Estimates, from a fitted model

# ML-estimated Debye temperature θ_D [K]; ML-estimated bulk modulus [GPa]
Cmmm YNiSn3 244, 78
Zr0.95Lu0.05 269, 89
Pb1.45Bi0.55Co 166, 65
BiLaOSTe 195, 53
YRuBi 232, 106
Ni15P2S15 383, 116
CaMnSb3 205, 44.6
LiYC 458, 79